A fitted model's guesses for known or invented materials:

We ran ML-r2SCAN+rVV10 on Fm-3m SrF2(110) on Ia-3 Lu2O3(110) and found that its shortest nearest-neighbour distance across the interface is 2.20 Å.
When the cubic VN (100)/rhombohedral MgCN2 (11-20) interface is calculated with ML-r2SCAN+rVV10, the shortest nearest-neighbour distance across the interface is 2.17 Å.
When the orthorhombic AlInN2 (010) [wurtzite (10-10)]/orthorhombic Ag2SO4 (111) interface, lattice match 2 is calculated with ML-r2SCAN+rVV10, the shortest nearest-neighbour distance across the interface is 2.14 Å.
When the rhombohedral BaTiO3 (11-20)/cubic Co2MnGa (110) interface is calculated with ML-r2SCAN+rVV10, the shortest nearest-neighbour distance across the interface is 1.90 Å.
We ran ML-r2SCAN+rVV10 on the monoclinic MoO2 (10-1)/α-MoB (001) interface and found that its shortest nearest-neighbour distance across the interface is 1.70 Å.
When the cubic K2O (111)/cubic PbS (100) interface is calculated with ML-r2SCAN+rVV10, the shortest nearest-neighbour distance across the interface is 2.71 Å.
When the trigonal Co2AlSi2 (11-20)/orthorhombic CaTiO3 (001) interface is calculated with ML-r2SCAN+rVV10, the shortest nearest-neighbour distance across the interface is 1.72 Å.
We ran ML-r2SCAN+rVV10 on the rhombohedral LiCoO2 (10-14)/cubic SrZrO3 (100) interface and found that its shortest nearest-neighbour distance across the interface is 1.94 Å.
We ran ML-r2SCAN+rVV10 on the tetragonal TaO2 (100)/tetragonal MgSiAs2 (110) interface and found that its shortest nearest-neighbour distance across the interface is 1.76 Å.
When the orthorhombic Sr2Ta2O7 (010)/orthorhombic PtSi (011) interface, lattice match 4 is calculated with ML-r2SCAN+rVV10, the shortest nearest-neighbour distance across the interface is 1.71 Å.
We ran ML-r2SCAN+rVV10 on the trigonal CuScS2 (11-20)/tetragonal AlInP2 (100) [zincblende (110)] interface and found that its shortest nearest-neighbour distance across the interface is 2.30 Å.
When the 4H-CdBr2 (0001) [4H polytype]/trigonal Te (10-10) interface is calculated with ML-r2SCAN+rVV10, the shortest nearest-neighbour distance across the interface is 3.62 Å.
We ran ML-r2SCAN+rVV10 on P41212 SiO2(001) on P-6m2 WN(0001) and found that its shortest nearest-neighbour distance across the interface is 1.90 Å.
We ran ML-r2SCAN+rVV10 on Fm-3m AgBr(110) on P-3m1 CaMg2Sb2(0001) and found that its shortest nearest-neighbour distance across the interface is 2.54 Å.
We ran ML-r2SCAN+rVV10 on the tetragonal MgAs4 (100)/orthorhombic Sb2Se3 (100) interface and found that its shortest nearest-neighbour distance across the interface is 2.50 Å.
We ran ML-r2SCAN+rVV10 on the hexagonal Hf (10-11)/cubic SrTiO3 (110) interface and found that its shortest nearest-neighbour distance across the interface is 2.03 Å.
We ran ML-r2SCAN+rVV10 on Fm-3m NaBr(110) on Fm-3m AgBr(100) and found that its shortest nearest-neighbour distance across the interface is 2.84 Å.
We ran ML-r2SCAN+rVV10 on the orthorhombic InGaN2 (100) [wurtzite (11-20)]/hexagonal BN (0001) interface and found that its shortest nearest-neighbour distance across the interface is 2.27 Å.
When the tetragonal KrF2 (101)/tetragonal MgSiAs2 (001) interface is calculated with ML-r2SCAN+rVV10, the shortest nearest-neighbour distance across the interface is 1.66 Å.
When the fcc Pt (100)/CsCl-type YbIn (100) interface is calculated with ML-r2SCAN+rVV10, the shortest nearest-neighbour distance across the interface is 2.70 Å.
We ran ML-r2SCAN+rVV10 on the cubic LaRu2 (111)/monoclinic As2Te3 (001) interface and found that its shortest nearest-neighbour distance across the interface is 2.38 Å.
We ran ML-r2SCAN+rVV10 on Pm-3m Ba3SnO(110) on Pnma ZrPtGe(001) and found that its shortest nearest-neighbour distance across the interface is 2.76 Å.
When the cubic ScPd3 (110)/orthorhombic SrSn (010) interface is calculated with ML-r2SCAN+rVV10, the shortest nearest-neighbour distance across the interface is 2.68 Å.
When the orthorhombic Gd3GaO6 (110)/orthorhombic Sr2SnS4 (010) interface is calculated with ML-r2SCAN+rVV10, the shortest nearest-neighbour distance across the interface is 2.39 Å.
We ran ML-r2SCAN+rVV10 on the trigonal SrMg2Bi2 (0001)/rhombohedral AgScO2 (01-12) interface and found that its shortest nearest-neighbour distance across the interface is 1.97 Å.
We ran ML-r2SCAN+rVV10 on the tetragonal Y2BiO2 (001)/orthorhombic Sb2S3 (100) interface and found that its shortest nearest-neighbour distance across the interface is 2.70 Å.
When the orthorhombic LaOS (201)/trigonal HfS2 (0001) interface is calculated with ML-r2SCAN+rVV10, the shortest nearest-neighbour distance across the interface is 2.96 Å.
We ran ML-r2SCAN+rVV10 on the rock-salt LiF (100)/tetragonal BaAl2Te4 (100) interface and found that its shortest nearest-neighbour distance across the interface is 3.04 Å.
We ran ML-r2SCAN+rVV10 on F-43m YPtSb(110) on P63/mmc Ru(10-10) and found that its shortest nearest-neighbour distance across the interface is 2.57 Å.
We ran ML-r2SCAN+rVV10 on the orthorhombic SrBi2Ta2O9 (100)/tetragonal BaWO4 (001) interface and found that its shortest nearest-neighbour distance across the interface is 2.37 Å.
We ran ML-r2SCAN+rVV10 on the orthorhombic Ta5B6 (010)/tetragonal ZnGeAs2 (110) interface and found that its shortest nearest-neighbour distance across the interface is 2.01 Å.
We ran ML-r2SCAN+rVV10 on the rutile RuO2 (100)/tetragonal Bi2OS2 (001) interface and found that its shortest nearest-neighbour distance across the interface is 2.30 Å.